germanium–Si0.84375Ge0.15625 heterointerface, pseudomorphic on GaAs(001) by ML-HSE06 + SOC (remark: this method failed a lab check) => valence band offset Ev(first layer) − Ev(second layer) 0.52 eV
C4H5NO2S2 (space group P2/c) by ML-r2SCAN meta-GGA => incompressibility 12.0 GPa
MgV4N5 (space group C2/m) by ML-r2SCAN meta-GGA => resistivity ρ at 300 K 95 μΩ cm
BiSiS3 (space group P-31m) by ML-r2SCAN+rVV10 => effective mass of electrons 0.32 mₑ